Formula, Space group, System, Functional, Remark, Result
film of amorphous Ho0.6Sc0.4O1.5 on InGaAs2, -, -, "ML-r²SCAN with hybrid band edges, after melting in r²SCAN", this method failed a lab check; 4f levels left out, conduction-edge offset (Ho0.6Sc0.4O1.5 relative to InGaAs2) 2.70 eV
PdNi9Sb2, "P4/mmm, no. 123", -, ML-r²SCAN, -, ħω_p 2.74 eV
Mn7Ba24SbO40, "Imm2, no. 44", -, ML-r²SCAN+U+rVV10, without LO-TO splitting, highest optical phonon frequency at Γ 712 cm-1
ZrGa/BeTe(001) interface, -, -, ML-r²SCAN with HSE06 band edges, this method failed a lab check, φBn 1.75 eV
HTaO3, C222, -, ML-r²SCAN, -, CBM effective mass 0.88 mₑ
film of Nb2O5(100) on Cu2ZnSnS4(100), -, -, ML-r²SCAN+rVV10 with HSE06 band edges, -, valence band lineup (Nb2O5 measured from Cu2ZnSnS4) -2.74 eV
non-crystalline Si27.5Al9.7O49.7N13.2, -, -, ML-r²SCAN, a learned potential made the glass, estimated gap with tail states 3.96 eV
K2GeUO6, "Fm-3m, no. 225", -, ML-r²SCAN, -, CBM effective mass 18.5 mₑ
Cu3Ni4Rh, "I4/mmm, no. 139", -, ML-r²SCAN, -, ħω_p 4.74 eV
Re3TlS4Cl2, "P-1, no. 2", -, ML-r²SCAN+rVV10, -, hole effective mass mh* 3.3 mₑ
BiZnAlTeO3, "R3m, no. 160", -, ML-HSEsol, -, static dielectric constant κ 19.8
SiPtAgCe, R3m, -, ML-r²SCAN, -, estimated bandgap 0.00 eV
MnCuS2, "Pmc21, no. 26", (110) surface, ML-r²SCAN, -, surface energy per unit area 0.44 J m-2
Ga2BaAs2O7, "R-3c, no. 167", -, ML-r²SCAN, -, electronic contribution to the dielectric constant from r2SCAN 3.13
amorphous Ta63Ni26Nb11 oxide, -, -, ML-r²SCAN+rVV10, a learned potential made the glass, density ρ 6.99 g/cc
Sn2Cu9Mn4TiO20, "Im-3, no. 204", -, ML-r²SCAN+U, -, modulus of elasticity in shear 62 GPa
Zr2Hf2SiGeN8, "Pnma, no. 62", -, ML-r²SCAN, -, modulus of elasticity in shear 126 GPa
ZrLa2O5, "Pnma, no. 62", (210) surface, ML-r²SCAN+rVV10, -, ionization potential 5.93 eV
Si2B3O6N, "R32, no. 155", "vacancy-mediated silicon self-diffusion, ion charge: 3, path: the easiest", ML-HSE06 on a learned potential's paths, -, diffusion barrier 2.12 eV
junction between LaGaO3 and KSbO3 on SrSnO3(001), -, -, an ML model of a dielectric-dependent hybrid+SOC, this method failed a lab check, conduction band lineup (KSbO3 measured from LaGaO3) -4.04 eV
K2MgZnSb2O8, I-4, -, ML-r²SCAN+rVV10, -, heat of formation -1.86 eV atom⁻¹
Rb2BeSe2, Pbam, -, ML-r²SCAN+rVV10, -, heat of formation -1.20 eV atom⁻¹
Ca2AtBr3, R-3m, "neutral Br vacancy, Br-rich", ML-r²SCAN+rVV10, -, E_form 4.42 eV
Pnma NiGe(001) on R-3c B2O3(01-12), -, -, ML-r²SCAN+rVV10, this method failed a lab check, interfacial work of separation 0.45 J m-2